Approximate values from a learned model for real and hypothetical materials

With ML-DFT (r2SCAN), we obtain for ZrCr2 on top of InGaP2(001) a γ_int of -0.61 J m-2.
Calculations on TaTe4Cl in bilayer form with ML-r2SCAN+rVV10 (remark: this method failed a lab check) yield a work of separation of 0.308 J m-2.
Calculations on monoclinic Mg2Be13Sn2Te14Se4 (space group C2/c, No. 15) with ML-DFT (r2SCAN) yield a r2SCAN-calculated ε_inf of 7.90.
With ML-DFT (r2SCAN), we obtain for AgAl3N2S2 (space group P-4m2) an E_f of -1.19 eV atom⁻¹.